Machine-learning estimates, not calculations

Within surrogate HSE06, a pair made of iron incorporated on the aluminum sublattice and vanadium at an interstitial site in AlAs (remark: shallow levels aren't counted) is found to have a transition level below conduction band (+2/+1) of 1.76 eV.
Within estimated HSE06, the 1NN complex of the Cu interstitial with substitutional Zr on the Sc site in bixbyite Sc2O3 (remark: shallow levels aren't counted) is found to have an energy of the 0/-1 transition below the conduction band bottom of 0.3 eV.
The As_Zn-Ga_Zn complex in zinc-blende ZnS was studied in surrogate HSE06 (remark: shallow levels aren't counted), where its transition level below conduction band (+2/0) equals 1.63 eV.
Within surrogate HSE06, Sb on In's site next to interstitial Cl in bixbyite In2O3 (remark: shallow levels aren't counted) is found to have a CBM-referenced depth of ε(+3/+2) of 0.22 eV.
The first-neighbour pair formed by a single Si atom replacing C and Ga at a site normally held by C in 4H-SiC (P63mc) was studied in estimated HSE06 (remark: shallow levels aren't counted), where its +2/+1 thermodynamic level below the CBM equals 2.82 eV.
Within ML-estimated HSE06, C occupying one N site directly beside a single As atom replacing Al in wurtzite AlN (remark: shallow levels aren't counted) is found to have a E_C − ε(+1/0) of 1.67 eV.
A nearest-neighbor pair of a fluorine atom at an interstitial site and a missing gallium atom in zinc-blende GaP was studied in ML-HSE06 (remark: shallow levels aren't counted), where its transition level below conduction band (-1/-2) equals 1.32 eV.
Te on the Si site next to interstitial Cr in diamond cubic Si was studied in surrogate HSE06 (remark: shallow levels aren't counted), where its charge transition level (+2/+1) below the conduction band minimum equals 0.67 eV.
Within ML-estimated HSE06, a complex of As replacing an Al atom and Cu on the Al site in alpha-Al2O3 (remark: shallow levels aren't counted) is found to have a E_C − ε(0/-1) of 3.48 eV.
Substitutional Mg on the W site and the Y-on-W substitution side by side in bulk 2H-WS2 was studied in ML-predicted HSE06 (remark: shallow levels aren't counted), where its transition level below conduction band (-2/-3) equals 0.04 eV.
Substitutional P on the Sr site paired with substitutional Y on the Sr site at nearest-neighbour distance in tetragonal SrTiO3 was studied in ML-HSE06 (remark: shallow levels aren't counted), where its E_C − ε(+4/+2) equals 1.49 eV.
W at a Hf site beside Ge in place of one Zr atom in HfZrO4 (Pc) (an ordered alloy) was studied in ML-estimated HSE06 (remark: shallow levels aren't counted), where its distance of the -2/-3 level below the conduction band equals 0.61 eV.